- Sb solute in W at 500 K: ML-r2SCAN Gibbs energy of GB segregation -1.84 eV
- H in Mo at 800 K: ML-r2SCAN Gibbs energy of GB segregation -0.81 eV
- Na solute in Al at 500 K: ML-r2SCAN Gibbs energy of GB segregation -0.82 eV
- Os solute in Au at 500 K: ML-r2SCAN Gibbs energy of GB segregation -0.10 eV